Estimates for ideal, clean interfaces

formula; method; remark; ideal work of separation (W_sep) [J/m^2]
Zn(0001) (P6₃/mmc) on top of RbErO₂(0001) (R-3m); estimated r2SCAN+rVV10; this method failed a lab check: work of separation; 0.34